| Crystal | Space group | Method | Refractive index extrapolated to infinite wavelength |
|---|---|---|---|
| monoclinic Cs6Y2GeS7 | #6 | ML-r²SCAN+rVV10 shifted to the HSE06 gap | 2.05 |
| BaSr4Y6Zn6Se20 | P-1 | ML-r²SCAN+rVV10 shifted to the HSE06 gap | 2.47 |